Surrogate-model predictions

At the estimated r²SCAN+rVV10 level, hexagonal ruthenium(10-10)/cubic MgAu(110) shows a work of separation W_sep of 3.36 J m-2.